# Machine-learning estimates for possibly hypothetical materials (not simulated directly)

When single-layer palladium disulfide contacted by zirconium carbide (100) is calculated with ML-r2SCAN+rVV10 with HSE06 band edges (remark: this method failed a lab check), the electron barrier height is 0.53 eV.
When double-layer TaSe2 is calculated with ML-r2SCAN+rVV10 (remark: this method failed a lab check), the work of adhesion (Wad) is 0.359 J/m².
We ran ML-r2SCAN+rVV10 on Tl(0001) on S-ended Ti2SC(0001) (211 MAX structure) (remark: this method failed a lab check) and found that its separation work is 1.13 J/m².
We ran ML-r2SCAN meta-GGA on the (210) surface of AlTiVO6 [No. 102] (from the bulk band edges) and found that its ionisation energy is 7.29 eV.
We ran ML-r2SCAN+rVV10 on Er2CuAu [Fm-3m] and found that its G is 39.0 GPa.
We ran ML-r2SCAN meta-GGA on an YIr gate electrode on amorphous alumina (remark: a learned potential made the glass) and found that its work of separation W_sep without relaxation is 2.69 J/m².
When single-layer zirconium trisulfide contacted by PtTe is calculated with ML-r2SCAN+rVV10, the ideal work of separation (unrelaxed) is 0.30 J/m².
When nickel (111)/tin monoxide (001) (litharge type) is calculated with ML-r2SCAN+rVV10 with HSE06 band edges, the electron barrier height is -0.21 eV.
When La in Co at 600 K is calculated with ML-r2SCAN meta-GGA, the ΔG_seg at grain boundaries is -1.98 eV.
When Hf7O4(PO4)4 [Pbca] is calculated with ML-r2SCAN+U, the G is 75 GPa.
We ran ML-r2SCAN+rVV10 on FrTbTe2 [R-3m] and found that its me* is 0.44 m₀.
When a-Si–La–B–O–N (21.9 at.% Si, 15.5 at.% La, 2.4 at.% B, 39.1 at.% O and 21.1 at.% N) is calculated with ML-r2SCAN+rVV10 (remark: a learned potential made the glass), the Young's modulus E is 92 GPa.